Estimates, from a fitted model

Table. ML-estimated index of refraction.
Sr(HO)2, 1.58
rhombohedral aluminum chromium oxide Al1.9Cr0.1O3 (R-3c), 1.80
RbGd(TeO4)2, 1.85
BaSiSO5, 1.66
La11Sc3Se3O18, 2.21
cadmium bromide CdBr, 2.17
LiPr4AsH2O10, 1.92
RbAgCO3, 1.71
monoclinic SnSeO3 (P21/m), 2.01
Na2Co2(SI4)3, 2.43
PNiF7, 1.36
CsCr(GeO3)2, 1.83
B0.85La0.15P3O9, 1.57
Sr2SO5, 1.64
ytterbium zinc oxide Yb2ZnO4, 1.95
La2TiO4(CO3), 2.02
Ca1.03Mn0.8064Ba0.0336Mg0.115Fe0.015C2O6, 1.68
BaHfGe2O7, 1.78
Mn3TiO4F2, 2.01
K4S5O17, 1.49
Ba2EuH7 (P21/c), 2.31
Mg2WI4Cl6, 2.16
BaMg(SiS3)2, 2.17
potassium beryllium tantalum sulfide KBe4TaS7, 2.31